Task: estimate the ML-r2SCAN+rVV10 result for Ba5Lu10Se8O12 (Pnma).
Answer: estimated band-gap energy 2.36 eV

Q: What does ML-r2SCAN give for Mg2ZnPd3O9 (C2/c) (remark: without LO-TO splitting)?
A: The highest optical phonon frequency at Γ is 658 1/cm.

Task: estimate the ML-r2SCAN+rVV10 result for a-SnGeInOx (Sn:Ge:In = 50:32:18) (remark: a learned potential made the glass).
Answer: formation energy E_f -1.73 eV/atom

Task: estimate the ML-r2SCAN+rVV10 with HSE06 band edges result for Au(111) on ThO2(111) (fluorite structure).
Answer: Schottky barrier Φ_n 3.35 eV

Q: What does ML-r2SCAN+rVV10 give for P6/mmm TaB2(0001) on Pbam Bi2Al4O9(010) (remark: this method failed a lab check)?
A: The interface separation energy is 1.99 J m-2.

Task: estimate the ML-HSE06 result for Sr2ZnSnS5 (Cmc21).
Answer: optical dielectric constant 5.66

Q: What does ML-r2SCAN give for Nd3LuMo2O12 (P4/nmm)?
A: The optical dielectric constant is 4.28.

Task: estimate the ML-BEEF-vdW, on RPBE's structures result for a Pr3Tl(221) slab (Pm-3m).
Answer: BEEF-vdW nitrogen adsorption energy E_ads -2.33 eV

Task: estimate the ML-r2SCAN with HSE06's shift result for amorphous Al75La25 oxide (remark: a learned potential made the glass; this method failed a lab check).
Answer: estimated optical band gap E_g from the Tauc plot 6.12 eV

Task: estimate the ML-r2SCAN result for BaAgZnO3 (Cmc21).
Answer: estimated band-gap energy 0.09 eV

Q: What does ML-r2SCAN give for a ScNb2Ni(100) slab (F-43m)?
A: The surface energy per unit area is 1.91 J m-2.

Task: estimate the ML-r2SCAN+rVV10 result for SrCa3La4O10 (Fmm2).
Answer: m_h 2.03 m0

Q: What does ML-r2SCAN give for a KLuZnTe3(010) slab (Cmcm)?
A: The surface energy per unit area is 0.21 J m-2.

Q: What does ML-r2SCAN, quasi-harmonic to first order give for Cs5Ta2Nb3O10F10 (I4/m)?
A: The average linear CTE at 300 K (r2SCAN) is 17.1 ×10⁻⁶ K⁻¹.

Q: What does ML-r2SCAN+rVV10 give for Rb6ZnSb2Te (R-3m)?
A: The E_form is -0.70 eV/atom.

Task: estimate the ML-r2SCAN+U result for FeK2TeO8 (Cmmm).
Answer: m_e* 5.3 m0